Estimates, from a fitted model

Columns: ML-estimated maximum zone-centre phonon frequency [cm⁻¹]; ML-estimated enthalpy of formation [eV per atom]; ML-estimated atomic volume [Å³]; ML-estimated bulk modulus B [GPa]; ML-estimated Hill shear modulus [GPa]
CEu2GeHf2Sn, 453, -0.72, 22, 79, 49
PbS$_{2}$, 471, -0.36, 24, 56, 25
TlVSe2, 271, -0.68, 23, 48.0, 22
Sc$_{2.88}$Li$_{0.12}$OsC$_{4}$, 894, -0.60, 11.5, 196, 120
CoGeO$_{4}$Ti, 770, -2.2, 11.2, 128, 62
Ca3GdB3Se9, 762, -1.3, 24, 40.0, 17
MoNI [R3m], 792, -0.39, 19.9, 59, 34
Ge0.81S0.19, 326, -0.13, 22, 45.0, 27
O$_{8}$Rb$_{3}$Sc, 896, -1.5, 16.8, 35.8, 16
B$_{3}$LaO$_{10}$Re$_{2}$, 1355, -2.4, 11.5, 131, 46
BaFeGd$_{2}$O$_{5}$, 705, -3.1, 14.3, 120, 59
Tb2Sn2S2O5, 613, -2.5, 15.9, 125, 63
Ba$_{6}$V$_{4}$S$_{3.3}$Se$_{7.7}$O$_{5}$ [Pnma], 811, -2.0, 25, 34.9, 15
F$_{7}$MgSb, 706, -2.9, 13.8, 25.7, 26
BrIO2, 806, -0.26, 21, 14.5, 9
Ag$_{3}$B$_{4}$FeO$_{9}$ [P2$_{1}$2$_{1}$2$_{1}$], 1379, -1.8, 11.2, 93, 28
Hg$_{0.13}$Zn$_{0.87}$Te, 194, -0.53, 29, 48.6, 22
Sr2CuSi2O7, 1041, -2.9, 13.8, 99, 45
Gd$_{2}$O$_{5}$SrZn, 656, -3.2, 13.7, 128, 66
Bi$_{1.4}$In$_{0.6}$Se$_{3}$ [R$\bar{3}$m], 185, -0.39, 28, 43.9, 17
DyGdO$_{6}$Sr$_{3}$, 597, -3.4, 16.1, 107, 57
AsGeV [P4/nmm], 311, -0.36, 15.5, 128, 75
KNb$_{3}$O$_{18}$Pb$_{3}$Sr$_{4}$, 800, -2.5, 14.3, 116, 56
ClF, 644, -0.50, 20, 7.7, 4.9